MgHg2CdS4 (I-42m), pair of Hg_Mg and Mg_Hg antisite defects, charge: 0 by ML-r²SCAN+rVV10 → defect formation energy E_form of a closely spaced antisite pair -0.01 eV
TiSi2 (P6/mmm), pair of Si_Ti and Ti_Si antisite defects, charge: 0 by ML-DFT (r2SCAN) → defect formation energy E_form of a closely spaced antisite pair 3.67 eV
Y2Mg2PN (P31m), Mg and Y on each other's sites, charge: 0 by ML-r²SCAN+rVV10 → defect formation energy E_form of a closely spaced antisite pair 1.37 eV
Cs5Ca (Cmmm), pair of Cs_Ca and Ca_Cs antisite defects, charge: 0 by ML-DFT (r2SCAN) → defect formation energy E_form of a closely spaced antisite pair -0.10 eV
Mg2Be5Al3Co5 (Pm), Co and Al on each other's sites, charge: 0 by ML-DFT (r2SCAN) → defect formation energy E_form of a closely spaced antisite pair 0.97 eV
CsRu2Al20 (Fd-3m), pair of Al_Ru and Ru_Al antisite defects, charge: 0 by ML-DFT (r2SCAN) → defect formation energy E_form of a closely spaced antisite pair 1.96 eV
Zr4Mn12BiC5 (P2_1/m), pair of Zr_Bi and Bi_Zr antisite defects, charge: 0 by ML-DFT (r2SCAN) → defect formation energy E_form of a closely spaced antisite pair 1.63 eV
Fe3Co3Ge2 (Pmmm), pair of Fe_Co and Co_Fe antisite defects, charge: 0 by ML-DFT (r2SCAN) → defect formation energy E_form of a closely spaced antisite pair 0.10 eV
Fe2TiO5 (P-1), Ti and Fe on each other's sites, charge: 0 by ML-r²SCAN+U → defect formation energy E_form of a closely spaced antisite pair 0.13 eV
La2GaAu (Cmm2), pair of Ga_Au and Au_Ga antisite defects, charge: 0 by ML-DFT (r2SCAN) → defect formation energy E_form of a closely spaced antisite pair 0.04 eV
Pd3Ga7 (Im-3m), pair of Ga_Pd and Pd_Ga antisite defects, charge: 0 by ML-DFT (r2SCAN) → defect formation energy E_form of a closely spaced antisite pair 1.42 eV
Fe7Al8 (Cmmm), pair of Al_Fe and Fe_Al antisite defects, charge: 0 by ML-DFT (r2SCAN) → defect formation energy E_form of a closely spaced antisite pair 0.45 eV
Ca5Rh19S12 (P-62m), pair of Rh_Ca and Ca_Rh antisite defects, charge: 0 by ML-DFT (r2SCAN) → defect formation energy E_form of a closely spaced antisite pair 2.79 eV
Zn2SiO4 (Pnma), pair of Si_Zn and Zn_Si antisite defects, charge: 0 by ML-DFT (r2SCAN) → defect formation energy E_form of a closely spaced antisite pair 3.41 eV
MnInTeO6 (Pc), In and Te on each other's sites, charge: 0 by ML-DFT (r2SCAN) → defect formation energy E_form of a closely spaced antisite pair 1.45 eV
CaTbFeCoSi4 (P2_1/m), pair of Co_Ca and Ca_Co antisite defects, charge: 0 by ML-DFT (r2SCAN) → defect formation energy E_form of a closely spaced antisite pair 3.78 eV
VCrP (Pnma), Cr–V exchange defect, charge: 0 by ML-DFT (r2SCAN) → defect formation energy E_form of a closely spaced antisite pair 1.06 eV
TiTlIn3Po2Au (Cm), pair of Au_Ti and Ti_Au antisite defects, charge: 0 by ML-DFT (r2SCAN) → defect formation energy E_form of a closely spaced antisite pair 0.87 eV
Cu2HgSiTe4 (Pmn2_1), pair of Cu_Hg and Hg_Cu antisite defects, charge: 0 by ML-DFT (r2SCAN) → defect formation energy E_form of a closely spaced antisite pair 0.25 eV
Sr6Pd2Ag (Immm), pair of Ag_Pd and Pd_Ag antisite defects, charge: 0 by ML-DFT (r2SCAN) → defect formation energy E_form of a closely spaced antisite pair 0.15 eV
PtSe2 (C2/c), pair of Pt_Se and Se_Pt antisite defects, charge: 0 by ML-DFT (r2SCAN) → defect formation energy E_form of a closely spaced antisite pair 2.67 eV
Ba16BiP7O24N8 (Cm), Bi and N on each other's sites, charge: 0 by ML-DFT (r2SCAN) → defect formation energy E_form of a closely spaced antisite pair 4.09 eV
Ba2SrB6O12 (R-3), pair of Ba_Sr and Sr_Ba antisite defects, charge: 0 by ML-DFT (r2SCAN) → defect formation energy E_form of a closely spaced antisite pair 0.57 eV
InNb3O9 (P21/c), Nb and O on each other's sites, charge: 0 by ML-DFT (r2SCAN) → defect formation energy E_form of a closely spaced antisite pair 8.55 eV
ordered ZnTe0.6Se0.4 (I-4m2), pair of Zn_Te and Te_Zn antisite defects, charge: 0 by ML-DFT (r2SCAN) → defect formation energy E_form of a closely spaced antisite pair 5.22 eV
AuAs2 (Pa-3), pair of As_Au and Au_As antisite defects, charge: 0 by ML-DFT (r2SCAN) → defect formation energy E_form of a closely spaced antisite pair 1.33 eV
HfFe3C (P4/mmm), pair of Fe_Hf and Hf_Fe antisite defects, charge: 0 by ML-DFT (r2SCAN) → defect formation energy E_form of a closely spaced antisite pair 2.58 eV
LaCeH2S2 (P-6m2), pair of Ce_La and La_Ce antisite defects, charge: 0 by ML-DFT (r2SCAN) → defect formation energy E_form of a closely spaced antisite pair 0.53 eV
Be3MoO6 (P2_1/c), pair of Be_Mo and Mo_Be antisite defects, charge: 0 by ML-DFT (r2SCAN) → defect formation energy E_form of a closely spaced antisite pair 3.46 eV
SiF4 (Pbcn), pair of Si_F and F_Si antisite defects, charge: 0 by ML-DFT (r2SCAN) → defect formation energy E_form of a closely spaced antisite pair 8.02 eV
Cs8Na7LiSe8 (I-4), pair of Cs_Na and Na_Cs antisite defects, charge: 0 by ML-DFT (r2SCAN) → defect formation energy E_form of a closely spaced antisite pair 0.59 eV
TiZn5 (I4/mcm), pair of Ti_Zn and Zn_Ti antisite defects, charge: 0 by ML-DFT (r2SCAN) → defect formation energy E_form of a closely spaced antisite pair 1.37 eV